Properties predicted by machine learning for possibly hypothetical materials (not calculations):

CuZr4Se8 (space group #216), one zirconium and one copper atom with their lattice sites swapped, charge: 0 by ML-DFT (r2SCAN) => E_f (close antisite pair) 2.03 eV
YNiC2 (space group #13) by ML-DFT-PBEsol => estimated band gap Eg 0.00 eV
Sr2CaGeO (space group P4/mmm) by ML-r2SCAN+rVV10 => incompressibility 57 GPa
melt-quenched amorphous Si0.85Al0.15O0.203N1.148 by ML-r2SCAN with HSE06's shift (remark: a learned potential made the glass; this method failed a lab check) => estimated Tauc optical gap 4.72 eV
BeV4O8 (space group #8) by ML-r2SCAN+U => effective hole mass 5.3 m₀
C2/c Lu2SiO5(20-1) on Pnma YF3(111) by ML-r2SCAN+rVV10 with HSE06 band edges => valence band step from the substrate to the film 3.01 eV
HgGa4P4Se (space group R3m), Ga on Hg's site by ML-r2SCAN with HSE06 band edges (remark: further charges may be stable) => (0/-) charge transition level above the VBM 1.64 eV
YTe/GaSb (100) Schottky contact by ML-DFT (r2SCAN) => interfacial energy -0.16 J m-2
Ni5Ga4(301) slab (space group #139) by ML-DFT (r2SCAN) => work function Φ 4.87 eV
monolayer ZrSe3 on Cd(0001) by ML-r2SCAN+rVV10 with HSE06 band edges (remark: this method failed a lab check) => Schottky barrier to the conduction band 0.38 eV
Cu2RuTe5 (space group #14) by ML-DFT (r2SCAN) => heat of formation -0.15 eV/atom
mercuric sulfide (HgS) (space group #154), interstitial H atom by an ML model of the study of a defect (r2SCAN+rVV10, against HSE06's band edges) (remark: further charges may be stable) => defect formation enthalpy at mid-gap EF under the growth conditions most favourable to the defect 1.02 eV
Mo3Au2N2 (space group P63/mmc), neutral N vacancy, N-rich by ML-DFT (r2SCAN) => E_f 1.56 eV
RhZn/a-HfO2 by ML-DFT (r2SCAN) (remark: a learned potential made the glass; this method failed a lab check) => eWF 4.12 eV
amorphous SiO2/HfO2 gate stack with 3.6×10¹⁴ cations/cm² in its InO_x dipole layer by ML-DFT (r2SCAN) (remark: a learned potential made the glass; this method failed a lab check; the HfO2 is largely crystalline) => threshold voltage shift ΔVth -0.168 V
Nd3AuO6 (space group #2) by ML-DFT (r2SCAN) => high-frequency dielectric constant ε∞ 4.79
Ba2MnF6 (space group #139) by ML-r2SCAN+U => average electron effective mass 0.60 m₀
Ti2Zn5Al (space group #139) by ML-DFT (r2SCAN) => shear modulus G 71 GPa
melt-quenched amorphous Si0.44B0.42Al0.14O0.576N0.763 by ML-r2SCAN+rVV10 (remark: a learned potential made the glass) => energy of formation ΔEf -1.72 eV/atom
Y2Ge3N4 (space group P-4m2), (001) surface by ML-DFT (r2SCAN) => work function Φ 4.72 eV
melt-quenched amorphous 63.9P2O5–36.1CaO (mol%) by ML-r2SCAN+rVV10 (remark: a learned potential made the glass) => Young's modulus (Y) 50.4 GPa
interface between Bi (0001) and MoB (110) by ML-r2SCAN+rVV10 (remark: this method failed a lab check) => W_sep 1.15 J m-2
La2MnGaO6 (space group #14), neutral O vacancy, under oxygen-rich conditions by ML-DFT (r2SCAN) => E_f 4.47 eV
LaGa2/InAs (110) Schottky contact by ML-DFT (r2SCAN) => interfacial energy -0.08 J m-2
Y3Cu2Ga3 (space group #63) by ML-DFT (r2SCAN) => Drude plasma frequency 2.92 eV
ZnBe3Te4 (space group #115), interstitial Mg atom by an ML model of the study of a defect (r2SCAN, against HSE06's band edges) (remark: further charges may be stable) => defect formation enthalpy at mid-gap EF under the growth conditions most favourable to the defect 3.20 eV
niobium oxynitride glass (N/(N+O) = 0.13) by ML-DFT (r2SCAN) (remark: a learned potential made the glass) => ε(0) 27.5
Rb2Ca(SeO3)2 (space group #166) by ML-DFT (r2SCAN) (remark: without LO-TO splitting) => highest-frequency Γ mode without LO–TO splitting 824 1/cm
GaSn4Sb (space group #31) by ML-DFT (r2SCAN) => shear modulus G 26.0 GPa
LiCa3(TiO3)4 (space group #155) by ML-hybrid DFT (HSE06) => estimated band gap Eg 0.00 eV
HfMgGe (space group P4/nmm), neutral Mg vacancy, Mg-rich by ML-DFT (r2SCAN) => E_f 0.68 eV
Ba6ZnNiO8 (space group #2) by ML-r2SCAN+U (remark: without LO-TO splitting) => highest-frequency Γ mode without LO–TO splitting 573 1/cm